hexagonal ScHfNi4Ga2 in No. 187 was studied in ML-r2SCAN, where its density of states at the Fermi level with spin-orbit coupling equals 0.643 per eV per atom.